Crystal & Functional & Remark & Mean bond length [Å] \\
\hline
a-Se0.75Sb0.16As0.09 & ML-r2SCAN+rVV10 & a learned potential made the glass & 2.51 \\
amorphous Si76Ge24 oxide & ML-r2SCAN+rVV10 & a learned potential made the glass & 1.65 \\
amorphous strontium silicon oxynitride (Sr0.86Si0.14O0.478N0.441) & ML-r2SCAN+rVV10 & a learned potential made the glass & 2.57 \\
amorphous Sn32Zr28Zn23In17 oxide & ML-r2SCAN+rVV10 & a learned potential made the glass & 2.09 \\
a-La0.67Y0.2Zr0.13O1.57 & ML-r2SCAN+rVV10 & a learned potential made the glass & 2.39 \\
amorphous yttrium zirconium calcium oxynitride (Y0.58Zr0.31Ca0.11O0.767N0.555) & ML-r2SCAN+rVV10 & a learned potential made the glass & 2.27 \\
amorphous Si63B24P13 oxide & ML-r2SCAN+rVV10 & a learned potential made the glass & 1.56 \\
a-Ge0.58Y0.42O1.79 & ML-r2SCAN+rVV10 & a learned potential made the glass & 2.07 \\
amorphous Ge49Ti35Zr11Nb5 oxide & ML-r2SCAN+rVV10 & a learned potential made the glass & 1.87 \\
amorphous B56C42H2 at 2.496 g/cm³ & ML-r2SCAN+rVV10 & a learned potential made the glass & 1.64 \\
amorphous Zn74Sn18Sr8 oxide & ML-r2SCAN+rVV10 & a learned potential made the glass & 2.07 \\
a-Te0.64La0.27Sn0.09 & ML-r2SCAN+rVV10 & a learned potential made the glass & 2.89 \\
a-Zr0.38Sc0.23La0.22Ti0.17O1.78 & ML-r2SCAN+rVV10 & a learned potential made the glass & 2.19 \\
amorphous Ti56Cr44 oxide & ML-r2SCAN+rVV10 & a learned potential made the glass & 1.91 \\
a-Zn0.61Ga0.22Si0.17O1.28 & ML-r2SCAN+rVV10 & a learned potential made the glass & 1.90 \\
a-As0.52Ga0.48 & ML-r2SCAN+rVV10 & a learned potential made the glass & 2.48 \\
amorphous Ba0.66Cu0.19Au0.15 alloy & ML-r2SCAN & a learned potential made the glass & 3.41 \\
a-Zn0.62Ti0.32Sn0.06O1.38 & ML-r2SCAN+rVV10 & a learned potential made the glass & 1.98 \\
amorphous Co44Nb22Si20Hf14 & ML-r2SCAN & a learned potential made the glass & 2.71 \\
amorphous silicon calcium oxynitride (Si0.87Ca0.13O0.821N0.699) & ML-r2SCAN+rVV10 & a learned potential made the glass & 1.83 \\
a-Te0.35In0.27Ge0.22Se0.16 & ML-r2SCAN+rVV10 & a learned potential made the glass & 2.75 \\
a-Lu0.77Si0.23O1.61 & ML-r2SCAN+rVV10 & a learned potential made the glass & 2.14 \\
a-Se0.68Te0.23Zn0.09 & ML-r2SCAN+rVV10 & a learned potential made the glass & 2.49 \\
a-Ta0.54Ti0.34Hf0.12O2.27 & ML-r2SCAN+rVV10 & a learned potential made the glass & 1.97 \\